Estimated by a model fitted to DFT

Compound  Theory  Remark  Ideal work of separation [J/m^2]
Ag(111)–zinc blende-type BN(110) interface  estimated r2SCAN+rVV10  this method failed its lab check  0.94
TmTl(111) (Pm-3m) with an Al(111) (Fm-3m) overlayer  estimated r2SCAN+rVV10  -  1.83